All values below are estimates from a machine-learned model of what the named method would give, not calculations or measurements. Some random noise has been added.

The binding energy (positive if they attract) (between neutral defects) for the complex formed by a native oxygen interstitial and an interstitial platinum atom in rutile (titanium dioxide), according to ML-DFT-HSE06, is about 1.88 eV.
When the C–Se complex ($\mathrm{C_{i}}$–$\mathrm{Se_{O}}$) in corundum (Al$_{2}$O$_{3}$) is treated with ML-DFT-HSE06, the E$_{bind}$ (positive if bound) for neutral pair from neutral constituents is 0.6 eV.
For reference, the ML-DFT-HSE06 binding energy (positive if they attract) (between neutral defects) for a Fe–Sb defect pair (Feᵢ–Sb(P)) in gallium phosphide GaP is -0.04 eV.
Entry for the chromium-ruthenium pair (Cr_Ga–Ruᵢ) in CuAu-I ordered InGaAs₂ (ordered mixed crystal): ML-DFT-HSE06 association energy (neutral pair from neutral constituents, positive if bound) = 1.7 eV.
Question: For interstitial tantalum at the interface of TaGe₂ on Si(110) (remark: an idealized interface), what is the best-site segregation energy in ML-DFT-r2SCAN? Answer: about -2.57 eV.
